Throughout this document, values are a machine-learned model's estimates of what the named functional would produce, not calculations or measurements. Some random noise has been added.

ML-r2SCAN bulk-to-interface segregation energy for As substituting for Si at the interface of SiGe(001) with an overlayer of Cr3Si (remark: an idealized interface): about -0.9 eV.
Density functional theory with ML-r2SCAN puts the segregation energy per dopant atom for a single Sn atom replacing Si where BaGe6 (relaxed from COD 4341768) meets Si(110) (remark: an idealized interface) at -0.63 eV.
For a system consisting of one Ni atom in an interstitial position at the interface that Si(001) forms with Pb (remark: an idealized interface), the ML-r2SCAN segregation energy (final minus initial energy as the dopant leaves the semiconductor interior for the best interface site) is -0.9 eV.
In this work, the segregation energy for Bi on the Ge sublattice at the Lu3Si5/Ge(001) interface (remark: an idealized interface) at the ML-r2SCAN level is -1.7 eV.
Property: dopant segregation energy (best interface site relative to the semiconductor interior, negative if the interface is preferred); system: interstitial Mn where amorphous Al2Mg2O5 meets Si(001) (remark: an idealized interface; a learned potential made the glass); ML-r2SCAN value: 0.0 eV.
The energy of segregation (dopant at the optimal interface site minus dopant in the semiconductor) that ML-r2SCAN assigns to one N atom in an interstitial position at the buried interface of Ni3Si-covered Ge(111) (remark: an idealized interface) is about -1.3 eV.
In the case of the Nb interstitial at the junction of NiSi and SiGe(110) (remark: an idealized interface), the minimum segregation energy (interface minus semiconductor interior, at the most favourable site) from ML-r2SCAN is -1.9 eV.
Density functional theory with ML-r2SCAN puts the segregation energy (final minus initial energy as the dopant leaves the semiconductor interior for the best interface site) for one Zn atom in an interstitial position at the buried interface of amorphous SiO2-covered Ge(001) (remark: an idealized interface; a learned potential made the glass) at about -2.47 eV.
